Surrogate-model predictions (not first-principles results).

* BiSc5Se4 (Immm): ML-r2SCAN estimated band gap 0.00 eV
* SmPd4Al6 (P-6m2): ML-r2SCAN bulk modulus 130 GPa
* Al2SiO5 (Pnnm), Mg on Al's site: ML-HSE06 (remark: further charges may be stable) transition level above valence band (0/-1) 1.14 eV
* Pt3Si in contact with ZnS(001): ML-r2SCAN interface energy 1.10 J/m²